Estimates, from a fitted model

For each compound: ML-estimated formation enthalpy [eV/atom]; ML-estimated Debye temperature [kelvin]; ML-estimated rigidity modulus [GPa]; ML-estimated incompressibility [GPa]
Li<sub>2</sub>Fe<sub>6</sub>MoO<sub>13</sub> -1.84 500 53 141
Sr(NaSe)2 -1.69 260 20 33.6
Li3Pr3Si8 -0.53 400 44 74
Na<sub>2</sub>ZrO<sub>3</sub> -2.88 530 56 82
ordered Sn<sub>0.5</sub>Si<sub>0.5</sub>O<sub>2</sub> -2.50 570 78 133
TlMoSi -0.03 290 67 111
LuH<sub>3</sub>Br<sub>3</sub> -1.13 170 10 17.0
BeBi 0.14 220 31 53